Within ML-HSE, GdVH3BAs2O10 in C2/c is found to have a high-frequency relative permittivity of 3.10.

Within ML-r2SCAN+rVV10 with HSE06 band edges, Bi(0001) on YVO4(110) (zircon structure) is found to have an n-type SBH of 0.35 eV.

The V_Al defect in Al6Se7 in P2_1/m was studied in ML-r2SCAN+rVV10 with HSE06 band edges (remark: further charges may be stable), where its charge-state transition level (0/−1) referenced to the VBM equals 0.13 eV.

Within ML-r2SCAN+rVV10, amorphous Sb19Ge14Se61Te6 (remark: a learned potential made the glass) is found to have an elastic modulus of 16.8 GPa.